Learned estimates of DFT results (not first-principles results).

ML-r2SCAN+rVV10 with HSE06 band edges predicts that P4/nmm ThOSe(001) on R-3m RbErO2(10-14) (remark: 4f levels left out) has a valence offset (film less substrate) of -0.2 eV.
ML-r2SCAN+rVV10 with HSE06 band edges predicts that cubic C(110) deposited on cubic Bi₂Sn₂O₇(110) has a valence offset (film less substrate) of 0.7 eV.